Estimated by a model fitted to DFT

Crystal, Symmetry, Case, Method, Result
2H-aluminum nitride, -, complex formed by phosphorus incorporated on the nitrogen sublattice and hafnium incorporated on the aluminum sublattice, ML-DFT-HSE06, "E_b (Hf_Al^{-1} + P_N^{0} -> (Hf_Al-P_N)^{-1}, positive if bound) 0.55 eV"
HfSiO4 (hafnium silicate), "I41/amd, tetragonal", complex formed by interstitial hydrogen and magnesium incorporated on the silicon sublattice, ML-DFT-HSE06, "E_b (Mg_Si^{+1} + H_i^{+1} -> (Mg_Si-H_i)^{+2}, positive if bound) 0.7 eV"
beta-Ga2O3, C2/m, Al on Ga's site next to Sc on Ga's site, ML-DFT-HSE06, "E_b (Al_Ga^{0} + Sc_Ga^{0} -> (Al_Ga-Sc_Ga)^{0}, positive if bound) 0.02 eV"
bixbyite indium(III) oxide, "Ia-3, cubic", complex formed by interstitial iron and zirconium incorporated on the indium sublattice, ML-DFT-HSE06, "E_b (Zr_In^{+1} + Fe_i^{0} -> (Zr_In-Fe_i)^{+1}, positive if bound) 0.02 eV"
monoclinic hafnia, -, complex formed by an oxygen interstitial and yttrium incorporated on the hafnium sublattice, ML-DFT-HSE06, "E_b (Fermi level at the conduction band minimum, positive if bound) -0.07 eV"
low quartz (silica), -, complex formed by magnesium incorporated on the silicon sublattice and gallium incorporated on the oxygen sublattice, ML-DFT-HSE06, "E_b (Fermi level at the valence band maximum, positive if bound) 6.32 eV"
zincblende indium phosphide, "F-43m, cubic", complex formed by tellurium incorporated on the phosphorus sublattice and carbon incorporated on the phosphorus sublattice, estimated DFT-HSE06, "E_b (C_P^{-1} + Te_P^{+1} -> (C_P-Te_P)^{0}, positive if bound) 0.39 eV"
4H-silicon carbide, -, complex formed by interstitial potassium and the silicon vacancy, estimated DFT-HSE06, "E_b (V_Si^{-2} + K_i^{+1} -> (V_Si-K_i)^{-1}, positive if bound) 2.79 eV"
zincblende zinc selenide, -, complex formed by the selenium vacancy and antimony incorporated on the zinc sublattice, surrogate DFT-HSE06, "E_b (neutral defects, positive if bound) 0.63 eV"
anatase titanium dioxide, "I41/amd, tetragonal", complex formed by interstitial sodium and interstitial hydrogen, ML-DFT-HSE06, "E_b (H_i^{+1} + Na_i^{+1} -> (H_i-Na_i)^{+2}, positive if bound) -0.03 eV"
wurtzite gallium nitride, "P63mc, hexagonal", complex formed by interstitial carbon and the gallium vacancy, estimated DFT-HSE06, "E_b (V_Ga^{-1} + C_i^{+1} -> (V_Ga-C_i)^{0}, positive if bound) 5.1 eV"
hexagonal La2O3, P-3m1, W on La's site next to interstitial Fe, ML-estimated DFT-HSE06, "E_b (W_La^{-1} + Fe_i^{0} -> (W_La-Fe_i)^{-1}, positive if bound) 1.27 eV"
zincblende SiGe, "F-43m, cubic", "complex formed by fluorine incorporated on the germanium sublattice and carbon incorporated on the silicon sublattice, an ordered alloy", ML-DFT-HSE06, "E_b (neutral defects, positive if bound) 1.01 eV"
InGaZnO4 (IGZO), "P2/m, monoclinic", "complex formed by nitrogen incorporated on the oxygen sublattice and magnesium incorporated on the gallium sublattice, an ordered alloy", estimated DFT-HSE06, "E_b (Fermi level at the conduction band minimum, positive if bound) -0.86 eV"
α-Al2O3, R-3c, interstitial Be next to interstitial O, ML-DFT-HSE06, "E_b (Be_i^{+2} + O_i^{0} -> (Be_i-O_i)^{+2}, positive if bound) 0.43 eV"
HfZrO4 (HZO), "Pc, monoclinic", "complex formed by titanium incorporated on the zirconium sublattice and boron incorporated on the hafnium sublattice, an ordered alloy", estimated DFT-HSE06, "E_b (B_Hf^{-1} + Ti_Zr^{-2} -> (B_Hf-Ti_Zr)^{-3}, positive if bound) 0.14 eV"
zincblende cadmium telluride, "F-43m, cubic", complex formed by interstitial hydrogen and interstitial iron, surrogate DFT-HSE06, "E_b (Fe_i^{+1} + H_i^{+1} -> (Fe_i-H_i)^{+2}, positive if bound) -0.14 eV"
zincite (zinc oxide), -, complex formed by interstitial iron and tin incorporated on the zinc sublattice, ML-DFT-HSE06, "E_b (Fermi level in the middle of the gap, positive if bound) -1.09 eV"
zinc-blende GaAs, F-43m, Ca on Ga's site next to Mg on Ga's site, ML-DFT-HSE06, "E_b (Ca_Ga^{-1} + Mg_Ga^{-1} + h⁺ -> (Ca_Ga-Mg_Ga)^{-1}, positive if bound) -0.01 eV"
h-boron nitride, -, complex formed by silicon incorporated on the nitrogen sublattice and beryllium incorporated on the boron sublattice, surrogate DFT-HSE06, "E_b (Be_B^{-1} + Si_N^{+1} -> (Be_B-Si_N)^{0}, positive if bound) 1.02 eV"
beta-silicon nitride, "P63/m, hexagonal", complex formed by tantalum incorporated on the silicon sublattice and scandium incorporated on the silicon sublattice, ML-predicted DFT-HSE06, "E_b (Fermi level at the valence band maximum, positive if bound) 0.34 eV"
tetragonal SrTiO3, I4/mcm, Br on O's site next to Zr on Sr's site, ML-predicted DFT-HSE06, "E_b (Br_O^{+1} + Zr_Sr^{+2} -> (Br_O-Zr_Sr)^{+3}, positive if bound) 0.15 eV"
alpha-tin monoxide, "P4/nmm, tetragonal", complex formed by silicon incorporated on the tin sublattice and molybdenum incorporated on the tin sublattice, ML-DFT-HSE06, "E_b (Mo_Sn^{+2} + Si_Sn^{0} -> (Mo_Sn-Si_Sn)^{+2}, positive if bound) 0.05 eV"
C-type scandia, -, complex formed by tin incorporated on the scandium sublattice and bromine incorporated on the oxygen sublattice, ML-estimated DFT-HSE06, "E_b (neutral defects, positive if bound) 2.12 eV"